Approximate values from a learned model for possibly hypothetical materials

When the In$_{0.4375}$Ga$_{0.5625}$P–Si$_{0.28125}$Ge$_{0.71875}$ heterointerface, strained to Si$_{0.71875}$Ge$_{0.28125}$ (001) is calculated with ML-HSE06 + spin-orbit coupling (remark: this method failed a lab check), the valence band offset E$_v$(In$_{0.4375}$Ga$_{0.5625}$P) − E$_v$(Si$_{0.28125}$Ge$_{0.71875}$) is -0.7 eV.

We ran ML-HSE06 + spin-orbit coupling on the In$_{0.5625}$Ga$_{0.4375}$As–AlAs$_{0.3125}$Sb$_{0.6875}$ heterointerface, strained to InP (001) (remark: this method failed a lab check) and found that its valence band offset E$_v$(In$_{0.5625}$Ga$_{0.4375}$As) − E$_v$(AlAs$_{0.3125}$Sb$_{0.6875}$) is -0.2 eV.

We ran ML-HSE06 + spin-orbit coupling on InAs/Hg0.5Cd0.5Se0.625Te0.375 on In0.125Al0.875Sb(001) (remark: this method failed a lab check) and found that its valence band offset E$_v$(InAs) − E$_v$(Hg$_{0.5}$Cd$_{0.5}$Se$_{0.625}$Te$_{0.375}$) is 0.1 eV.

When the Al$_{0.4375}$Ga$_{0.5625}$As–In$_{0.125}$Al$_{0.125}$Ga$_{0.75}$As$_{0.875}$Sb$_{0.125}$ heterointerface, strained to In$_{0.25}$Ga$_{0.75}$As (110) is calculated with ML-HSE06 + spin-orbit coupling (remark: this method failed a lab check), the valence band offset E$_v$(Al$_{0.4375}$Ga$_{0.5625}$As) − E$_v$(In$_{0.125}$Al$_{0.125}$Ga$_{0.75}$As$_{0.875}$Sb$_{0.125}$) is -0.3 eV.